Compound; Space group; Functional; Remark; Result
ZrHf2Se6; #164; ML-r2SCAN; -; isotopically pure average lattice thermal conductivity at 300 K (r2SCAN, BTE) 6.4 W/mK
amorphous Al0.79Zr0.17Hf0.04Ox; -; ML-r2SCAN+rVV10; a learned potential made the glass; mass per unit volume 4.00 g/cm3